orthorhombic GeSbSe (P222_1, #17), Ge self-interstitial (Ge_i) by ML-r2SCAN+rVV10 with HSE06 band edges (remark: further charges may be stable) → transition level above valence band (+1/0) 0.85 eV
trigonal Ba3GdScO6 (P3m1, #156), O self-interstitial (O_i) by ML-HSE06 (remark: further charges may be stable) → transition level above valence band (+1/0) 0.44 eV
tetragonal Mg5SeS4 (I4/mmm, #139), Se self-interstitial (Se_i) by ML-HSE06 (remark: further charges may be stable) → transition level above valence band (+1/0) 0.84 eV
orthorhombic ZnInGaO4 (indium gallium zinc oxide) (Cmcm, #63), Zn vacancy (V_Zn) by ML-DD-RSH-CAM (remark: further charges may be stable) → transition level above valence band (+1/0) 1.42 eV
orthorhombic MgSc2Se4 (magnesium scandium selenide) (Cmcm, #63), antisite Se on the Sc sublattice (Se_Sc) by ML-HSE06 (remark: further charges may be stable) → transition level above valence band (+1/0) 0.62 eV
SrMg5Bi4 (P-3m1), interstitial Mg by ML-DD-RSH-CAM (remark: further charges may be stable) → transition level above valence band (+1/0) 0.53 eV
Ba2TbMgTi2RhO10 (P-1), C on O's site by ML-DD-RSH-CAM (remark: further charges may be stable; 4f levels left out) → transition level above valence band (+1/0) 2.30 eV
monoclinic Ca2Ge3O8 (C2/m, #12), antisite Ge on the Ca sublattice (Ge_Ca) by ML-r2SCAN with HSE06 band edges (remark: further charges may be stable) → transition level above valence band (+1/0) 2.42 eV
Sr2SnO4 (I4/mmm), C on O's site by ML-HSE06 (remark: further charges may be stable) → transition level above valence band (+1/0) 2.87 eV
monoclinic Sr(SCN)2 (strontium thiocyanate) (C2/c, #15), Si atom occupying a N lattice site (Si_N) by ML-r2SCAN with HSE06 band edges (remark: further charges may be stable) → transition level above valence band (+1/0) 1.91 eV
orthorhombic Rb2Te3 (Pnma, #62), Sb atom occupying a Te lattice site (Sb_Te) by ML-r2SCAN+rVV10 with HSE06 band edges (remark: further charges may be stable) → transition level above valence band (+1/0) 0.20 eV
tetragonal MgSiAs2 (magnesium silicon arsenide) (I-42d, #122), Te atom occupying an As lattice site (Te_As) by ML-HSE06 (remark: further charges may be stable) → transition level above valence band (+1/0) 1.61 eV
Hf5Cr5Ag5Se8S12 (Imma), Bi on Cr's site by ML-HSE06 (remark: further charges may be stable) → transition level above valence band (+1/0) 0.44 eV
triclinic Ag10Si4O13 (P-1, #2), P atom occupying a Si lattice site (P_Si) by ML-HSE06 (remark: further charges may be stable) → transition level above valence band (+1/0) 1.61 eV
hexagonal BaNiO3 (barium nickelate) (P6_3/mmc, #194), interstitial H atom (H_i) by ML-r2SCAN with HSE06 band edges (remark: further charges may be stable) → transition level above valence band (+1/0) 2.26 eV
monoclinic MgZn3O4 (Cm, #8), Cl atom occupying an O lattice site (Cl_O) by ML-r2SCAN with HSE06 band edges (remark: further charges may be stable) → transition level above valence band (+1/0) 3.03 eV
triclinic C3H4BN2Cl3 (P-1, #2), O atom occupying a Cl lattice site (O_Cl) by ML-HSE06 (remark: further charges may be stable) → transition level above valence band (+1/0) 0.74 eV
tetragonal LaBiCu2O2Se2 (P4mm, #99), Cl atom occupying a Se lattice site (Cl_Se) by ML-r2SCAN with HSE06 band edges (remark: further charges may be stable) → transition level above valence band (+1/0) 1.02 eV
tetragonal BaWO4 (barium tungstate) (P4/nbm, #125), O vacancy (V_O) by ML-r2SCAN with HSE06 band edges (remark: further charges may be stable) → transition level above valence band (+1/0) 3.41 eV
rhombohedral BaSb2B2O7 (R32, #155), Te atom occupying a Sb lattice site (Te_Sb) by ML-HSE06 (remark: further charges may be stable) → transition level above valence band (+1/0) 2.98 eV
orthorhombic BaPdSe2 (Cmcm, #63), Hf atom occupying a Se lattice site (Hf_Se) by ML-HSE06 (remark: further charges may be stable) → transition level above valence band (+1/0) 0.80 eV
tetragonal Cd4BeS5 (I-4, #82), F atom occupying a Cd lattice site (F_Cd) by ML-DD-RSH-CAM (remark: further charges may be stable) → transition level above valence band (+1/0) 1.24 eV
tetragonal NiZn2GaS4 (I-42m, #121), antisite Ga on the Zn sublattice (Ga_Zn) by ML-r2SCAN with HSE06 band edges (remark: further charges may be stable) → transition level above valence band (+1/0) 1.68 eV
Mg3WN4 (Pmn21), La on Mg's site by ML-r2SCAN with HSE06 band edges (remark: further charges may be stable) → transition level above valence band (+1/0) 3.82 eV